Er2S3 (space group R-3, #148) was studied in ML-r²SCAN, where its ε∞ equals 5.51. Within ML-r²SCAN, Cr5AgS8 (space group P21/m, #11) is found to have a r2SCAN high-frequency relative permittivity of 10.2. Cr2Li6SrSiSe9 (space group P-1, #2) was studied in ML-r²SCAN, where its ε∞ equals 6.16. RbGaF4 (space group P4/mmm) was studied in ML-HSE06, where its ε∞ equals 2.04.